Machine-learning estimates, not calculations

## P63/mmc Ru(10-10) on R32 Ni3S2(10-11)
ML-r²SCAN+rVV10 results
ideal work of separation (W_sep): 3.2 J m⁻²

## TaSe3(10-2) [P2_1/m] on top of MgB2(10-10) [P6/mmm]
ML-r²SCAN+rVV10 results
ideal work of separation (W_sep): 1.5 J m⁻²

## Co(110) [Fm-3m] on top of Ga2AsP(112) [P-4m2] [zincblende (110)]
ML-r²SCAN+rVV10 results
remark: this method failed a lab check: work of separation
ideal work of separation (W_sep): 2.4 J m⁻²

## CaSe(100) [Fm-3m] on top of Li3NbO4(100) [I-43m]
ML-r²SCAN+rVV10 results
ideal work of separation (W_sep): 0.5 J m⁻²

## Cu2SnTe3(010) [Imm2] on top of Xe(111) [Fm-3m]
ML-r²SCAN+rVV10 results
remark: this method failed a lab check: work of separation
ideal work of separation (W_sep): 0.1 J m⁻²

## MoO2(101) [P4_2/mnm] on top of YTaO4(001) [P2/c]
ML-r²SCAN+rVV10 results
remark: this method failed a lab check: work of separation
ideal work of separation (W_sep): 2.5 J m⁻²

## MgAu(100) [Pm-3m] on top of RuB2(001) [Pmmn]
ML-r²SCAN+rVV10 results
ideal work of separation (W_sep): 2.7 J m⁻²

## MgAu(110) [Pm-3m] on top of MgI2(0001) [P-3m1]
ML-r²SCAN+rVV10 results
remark: this method failed a lab check: work of separation
ideal work of separation (W_sep): 0.3 J m⁻²

## ZnF2(101) [P4_2/mnm] on top of La2Pd2O5(110) [P4_2/m]
ML-r²SCAN+rVV10 results
ideal work of separation (W_sep): 1.6 J m⁻²

## Fm-3m VN(100) on P4/mmm TiAlN2(001) [rock salt (100)]
ML-r²SCAN+rVV10 results
ideal work of separation (W_sep): 3.8 J m⁻²

## P63/mmc Zr2InN(0001) on Fd-3m ZnAl2O4(111)
ML-r²SCAN+rVV10 results
remark: this method failed a lab check: work of separation
ideal work of separation (W_sep): 3.1 J m⁻²

## PrPt2(110) [Fd-3m] on top of ZnSe(110) [F-43m]
ML-r²SCAN+rVV10 results
remark: this method failed a lab check: work of separation
ideal work of separation (W_sep): 1.6 J m⁻²

## film of Cu(001) on ZnF2(100)
ML-r²SCAN+rVV10 results
remark: this method has passed no lab check, and failed one on pairs that react
separation work: 0.6 J m⁻²

## Bi2O2Te(101) [I4/mmm] on top of Nd2O3(0001) [P-3m1]
ML-r²SCAN+rVV10 results
ideal work of separation (W_sep): 0.5 J m⁻²

## ThRh3(110) [Pm-3m] on top of RbLaS2(10-14) [R-3m]
ML-r²SCAN+rVV10 results
remark: this method failed a lab check: work of separation
ideal work of separation (W_sep): 1.8 J m⁻²

## Co3O4(100) [Fd-3m] on top of PbTiO3(100) [P4mm]
ML-r²SCAN+rVV10 results
ideal work of separation (W_sep): 2.4 J m⁻²